ML estimates for known or invented materials (not calculations).

Within ML-r2SCAN, a CsAsSe₂(0 1 1) slab (P2₁/c, monoclinic) is found to have a surface energy of 0.14 J/m2. Within an ML model of a dielectric-dependent hybrid + spin-orbit coupling, a NaNbO₃/Na₀.₅Ag₀.₅TaO₃ heterostructure on BiAl₀.₂₅Sc₀.₇₅O₃(001) (remark: this method failed a lab check) is found to have a hole barrier from the first layer into the second of -0.43 eV. Within ML-r2SCANh, V16NaZr15O48 (P-1) is found to have a predicted band gap of 1.14 eV. a Ti₇Al₆(0 0 1) slab (I4/mmm, tetragonal) was studied in ML-r2SCAN, where its work function equals 4.14 eV. Within ML-r2SCAN+rVV10 with HSE06 band edges, a trirutile MgSb₂O₆(100)/wurtzite-derived Zn₂PN₃(100) heterostructure is found to have a valence offset (film less substrate) of -2.47 eV. Within an ML model of a dielectric-dependent hybrid + spin-orbit coupling, β-Al0.25In0.5Ga1.25O3/β-AlGaO3 on β-Al0.75Ga1.25O3(001) (remark: this method failed a lab check) is found to have an electron barrier from the first layer into the second of 1.24 eV. ZrW₂ on a Si(111) substrate, with interfacial S was studied in ML-r2SCAN with HSE06 band edges (remark: this method failed a lab check), where its electron barrier equals 0.35 eV. Within ML-r2SCAN+rVV10 with HSE06 band edges, hexagonal C(0001) deposited on tetragonal InGaP₂(100) [zincblende (110)] (remark: this method failed a lab check) is found to have an electron barrier of 0.84 eV. Within ML-DD-RSH-CAM, a Te-on-Cu antisite defect (Te_{Cu}) in Cu₂AlBTe₄ (I4̄, tetragonal) (remark: further charges may be stable) is found to have a transition level above valence band (+1/0) of 0.57 eV. a ScMg₅Ga₂(0 1 3) slab (Immm, orthorhombic) was studied in ML-r2SCAN+rVV10, where its surface energy equals 0.95 J/m2. a BaSc₂F₈(1 0 0) slab (C2/m, monoclinic) was studied in ML-r2SCAN, where its ionization energy equals 9.20 eV. A neutral missing Sn atom (v_{Sn}) in AgSnCa₂ (R3̄m, rhombohedral) (under tin-rich conditions) was studied in ML-r2SCAN, where its formation energy equals 1.90 eV. an YZn₄Ge₂(2 1 0) slab (Pbam, orthorhombic) was studied in ML-r2SCAN, where its work function equals 4.17 eV. amorphous Ge36Se54Te10 was studied in ML-r2SCAN (remark: a learned potential made the glass), where its static dielectric constant equals 11.6. Nb₂FeOsSb₂ (I4̄2d, tetragonal) was studied in ML-r2SCAN, where its electronic permittivity equals 21.8. Within ML-r2SCAN+rVV10, amorphous 38.5WO₃-27.5ZnO-24.2SnO₂-9.9In₂O₃ (mol%) (remark: a learned potential made the glass) is found to have a density of 6.46 g/cm³. Sc₇CN₈ (Fm3̄m, cubic) was studied in ML-r2SCAN, where its shear modulus equals 141 GPa. Zn₃GeSe₄ (Cmcm, orthorhombic) was studied in ML-r2SCAN+rVV10, where its bulk modulus equals 54 GPa. Within ML-r2SCAN, amorphous Ni₆₇Sn₂₁Nb₁₂ alloy (remark: a learned potential made the glass) is found to have a density of 8.97 g/cm³. the Zr-terminated orthorhombic perovskite-structured CaZrO₃(010)/W(110) interface was studied in ML-r2SCAN+rVV10 with HSE06 band edges, where its electron barrier equals 1.89 eV. CsZnScS₃ (Cmcm, orthorhombic) was studied in ML-DD-r2SCANH with spin-orbit coupling, where its predicted band gap equals 3.88 eV. Within ML-HSE06, a missing Na atom (v_{Na}) in NaMg₂InTe₄ (I4̄2m, tetragonal) (remark: further charges may be stable) is found to have a transition level above valence band (0/-1) of 0.48 eV. CaScPd2 (P4/mmm) was studied in ML-r2SCAN, where its phonon-limited resistivity at 300 K equals 8.9 μΩ cm. Within ML-r2SCAN+U, Co₃Sn(PO₄)₄ (Pm, monoclinic) is found to have a shear modulus of 48.9 GPa.